Estimates, from a fitted model

compound | ML-estimated volume per atom [Å³]
HgSbSO3F7 [P21/c], 14.92
Lu2CuTe2Se2O14, 13.80
Cs3ScGe2O7, 18.32
SrLaC2O6F, 12.45
LaSnRu, 23.7
La5W4Si6, 21.5
RbAs2PO11, 16.13
monoclinic RbCrH4N4O10 [No. 14], 12.35